Calculated results with some random noise added

The C_O substitutional defect and the O vacancy side by side in monoclinic HfO2 was studied in approximate HSE06, where its (0/-1) level measured from the valence band maximum equals 4.27 eV.
Within approximate HSE06, the Y_Al-O_i complex in α-Al2O3 is found to have a E(+2/+1) − E_VBM of 0.67 eV.
Substitutional La on the Zr site in the first coordination shell of an empty O lattice site in Hf0.5Zr0.5O2 in hafnia's polar orthorhombic form, with Hf and Zr in alternate (001) planes was studied in approximate HSE06, where its ε(-1/-3) − E_V equals 4.94 eV.
Within approximate HSE06, a phosphorus atom occupying an indium site beside magnesium replacing an indium atom in zinc-blende InP is found to have a location of ε(0/-1) above the valence band edge of 1.12 eV.
Within approximate HSE06, B on Ga's site next to interstitial Ga in wurtzite GaN (space group P63mc) (remark: the host may rearrange around B_Ga–Ga_i(-1)) is found to have a position of the 0/-1 level above the VBM of 3.02 eV.
A defect pair of P substituting for Si and vanadium substituting for Si in 4H-SiC was studied in approximate DFT-HSE06 (remark: at or just beyond a band edge in HSE06), where its acceptor level (0/−) above Ev equals 3.2 eV.
Within approximate HSE06, a Sn_Zn substitution in wurtzite ZnO (remark: at or just beyond a band edge in HSE06) is found to have a transition level above valence band (+1/0) of 2.69 eV.
A complex of S occupying one P site and an interstitial H atom at nearest-neighbour separation in zinc-blende GaP (space group F-43m) was studied in approximate HSE06, where its ε(+2/0) above the valence band maximum equals 0.67 eV.